Learned estimates of DFT results for possibly hypothetical materials.

Ca2Al2Si2S5O4 in Pbcn; ML-r2SCANh, of the electrons alone, at long wavelengths; optical anisotropy Δn: 0.072
K₆NbTlSb₄ (potassium niobium thallium antimonide) in Pnma; ML-r2SCAN+rVV10; atomic volume: 37.0 Å³ per atom
LaYIrZn₂ intermetallic in Imm2; ML-r2SCAN; universal elastic anisotropy (AU): 0.76
Al₁₆Hf₂B₆O₃₇ in C2/m; ML-r2SCAN shifted to the HSE06 gap; E_onset (direct absorption, α = 1/μm): 6.84 eV
Lu4MgAl2SiO12 in R-3; ML-r2SCAN; atomic volume: 10.3 Å³ per atom
C4H16F3UO4 in P-1; ML-r2SCAN+rVV10; hole density-of-states effective mass: 24.9 mₑ
Bi₂Se₃(0001) (R3̄m) with an AlF₃(112̄0) (R3̄c) overlayer; ML-r2SCAN+rVV10; shortest interatomic distance across the interface: 2.99 Å
Zr₇TaNi₈As₈ (zirconium tantalum nickel arsenide) in Pm; ML-r2SCAN; spin polarization P at the Fermi energy: -2 %
YRuAl₁₁ intermetallic in C2/m; ML-r2SCAN; CIELAB lightness L*: 86.4
LiP₃O₈ in Cm; ML-r2SCAN; largest energy harvesting figure of merit e31,f²/ε: 2.07 GPa
Cr₄AuGa₃ intermetallic in P4/mmm; ML-r2SCAN; C_abs/V of a small sphere in water (400–700 nm): 11.0 μm²/μm³
Hf3Mn2Co in Pmmm; ML-r2SCAN; electronic density of states at the Fermi level N(EF): 0.648 per eV per atom
Ba3Zn3Cd3IrPd2 in I4/m; ML-r2SCAN; bulk modulus (K): 45 GPa
Y2CrSe3 in Immm; ML-r2SCAN+rVV10; ε2 at 1.25 eV excluding the intraband (Drude) term: 6.0
C₂H₇SbO₂ in Cc; ML-r2SCAN+rVV10 shifted to the HSE06 gap; direct absorption coefficient at 589 nm: 0.0 per μm
Ag₂HgTiF₈ (silver mercury titanium fluoride) in P1̄; ML-r2SCAN; spacing of the two lowest CBs: 0.90 eV